A fitted model's guesses for possibly hypothetical materials.

At the ML-DFT (r2SCAN) level, amorphous SiO2/HfO2 with a mixed-oxide dipole layer (75% Eu, 25% Tl) (remark: a learned potential made the glass; this method failed a lab check; the HfO2 is largely crystalline) shows a gate threshold voltage shift of -0.618 V. According to ML-DFT (r2SCAN), amorphous SiO2/HfO2 with a mixed-oxide dipole layer (50% Ga, 50% Pb) (remark: a learned potential made the glass; this method failed a lab check; the HfO2 is largely crystalline) has a gate threshold voltage shift of -0.560 V. According to ML-DFT (r2SCAN), amorphous SiO2/HfO2 with a mixed-oxide dipole layer (50% B, 50% La) (remark: a learned potential made the glass; this method failed a lab check; the HfO2 is largely crystalline) has a gate threshold voltage shift of -0.466 V. At the ML-DFT (r2SCAN) level, the amorphous SiO2/HfO2 interface with 3.6×10¹⁴ cations per cm² (50% Eu, 50% Li) added as an oxide layer (remark: a learned potential made the glass; this method failed a lab check; the HfO2 is largely crystalline) shows a gate threshold voltage shift of -0.695 V.